# Estimates from a network trained on simulations (not simulated directly)

Task: estimate the ML-r2SCAN+rVV10 result for Rb2CaSe2 [Pbam] (remark: without LO-TO splitting).
Answer: top zone-centre optical mode 240 1/cm